| crystal | symmetry | functional | predicted band gap [eV] |
|---|---|---|---|
| trigonal SrMg5As4 | P-3m1 | ML-HSE06 | 1.59 |